Surrogate-model predictions

* monoclinic hafnium dioxide, F–C defect pair (F(O)–C(i)): ML-predicted HSE06 (remark: shallow levels aren't counted) transition level above valence band (+1/-1) 3.25 eV
* α-quartz silicon dioxide in P3_221, H–Li defect pair (H(i)–Li(i)): ML-HSE06 binding energy (positive if they attract) (between neutral defects) 4.66 eV
* Al2O3 in R-3c, Cd migration by the vacancy mechanism, corundum, on Al's site, paired with a vacancy of Al, charge -3: ML-r²SCAN migration barrier 2.49 eV
* 4H-carborundum, In incorporated on the C sublattice neighboring vanadium incorporated on the Si sublattice: estimated HSE06 binding energy (positive if they attract) (In_C(-1) + vanadium_Si(0) → In_C–vanadium_Si(-1)) 0.94 eV